Calculated results with some random noise added

{"compound": "4H-SiC", "system": "vacancy on the Si sublattice paired with F at an interstitial site (V(Si)–F(i))", "method": "approximate HSE06 hybrid DFT", "remark": "v_Si–F_i can rearrange into a lower defect", "ε(0/-) − Ev [eV]": 1.93}
{"compound": "theta-Al2O3", "system": "Ga on the Al site paired with a vacancy on the Al sublattice (Ga(Al)–V(Al))", "method": "approximate HSE06 hybrid DFT", "remark": "Ga_Al–v_Al(-3) may not be converged; v_Al(-3) may not be converged", "binding energy (energy cost of separating the pair) for (Ga(Al)–V(Al))′′′ from Ga(Al)× + V(Al)′′′ [eV]": 0.5}